Estimates for ideal, clean interfaces

With ML-estimated r2SCAN+rVV10, we obtain for Im-3m K(111) on P-3m1 BaMg2Sb2(0001) (remark: this method failed a lab check: work of separation) a W_sep of 0.46 J/m2.